* amorphous S42Ge38Sb20: ML-r2SCAN+rVV10 (remark: a learned potential made the glass) formation energy relative to the pure elements -0.10 eV/atom
* amorphous Ti0.89W0.11O1.31N0.53: ML-r2SCAN+rVV10 (remark: a learned potential made the glass) formation energy relative to the pure elements -2.59 eV/atom
* amorphous Zn51Se23In13Sc13 oxide: ML-r2SCAN+rVV10 (remark: a learned potential made the glass) formation energy relative to the pure elements -1.87 eV/atom
* amorphous Ge51In11Te38: ML-r2SCAN+rVV10 (remark: a learned potential made the glass) formation energy relative to the pure elements 0.02 eV/atom
* amorphous Al46La34B20 oxynitride with 79% N: ML-r2SCAN+rVV10 (remark: a learned potential made the glass) formation energy relative to the pure elements -1.84 eV/atom
* amorphous Zn56Si24In20 oxide: ML-r2SCAN+rVV10 (remark: a learned potential made the glass) formation energy relative to the pure elements -2.03 eV/atom
* Co72Nb16Ta7Pd5 glass: ML-DFT (r2SCAN) (remark: a learned potential made the glass) formation energy relative to the pure elements 0.07 eV/atom
* amorphous HfO2-TiO2-GeO2-ZrO2 (34 mol% TiO2, 13 mol% GeO2 and 10 mol% ZrO2, balance HfO2): ML-r2SCAN+rVV10 (remark: a learned potential made the glass) formation energy relative to the pure elements -3.32 eV/atom